# Properties predicted by machine learning for materials that may not exist

* P63/mmc MoTe2(0001) on Fm-3m Ar(111): ML-r²SCAN+rVV10 (remark: this method failed a lab check) work of separation W$_{sep}$ 0.2 J m-2
* Bi$_2$Te$_2$Se [R-3m], substitutional N on the Te site: ML-HSE06 (remark: further charges may be stable) (-1/0) acceptor level above the valence band 0.0 eV
* K2WBr2Cl4 [I4/m]: ML-r²SCAN+U+rVV10 hole effective mass m$_p$* 4 m_e
* TiNbAs [Pnma]: ML-r²SCAN bulk modulus 174 GPa
* Ni$_3$Ge/Ge(001): ML-r²SCAN with HSE06 band edges (remark: this method failed a lab check) n-SBH 0.6 eV
* 1L TiS$_3$/Cu$_3$Au(111): ML-r²SCAN+rVV10 unrelaxed work of adhesion 1.0 J m-2
* W$_2$SiO$_6$ [R3m]: ML-HSE06 estimated energy band gap 1.5 eV
* Co$_2$MgGeTe$_4$ [I-42m], missing Co atom: ML-HSE06 (remark: further charges may be stable) (-1/0) acceptor level above the valence band 0.3 eV
* SnTe$_8$Se$_7$O$_{32}$ [P1]: ML-r²SCAN bulk modulus 29 GPa
* TlTi<sub>2</sub>Rb<sub>2</sub>KO<sub>6</sub> [Cm]: ML-r²SCAN+rVV10 estimated energy band gap 3.6 eV
* ZnWO$_4$ [I-4]: ML-r²SCAN, quasi-harmonic to first order mean linear thermal expansion coefficient at 300 K from r2SCAN 10 ×10⁻⁶ K⁻¹
* 1L HfSe$_2$/Cu(111): ML-r²SCAN+rVV10 unrelaxed work of adhesion 0.9 J m-2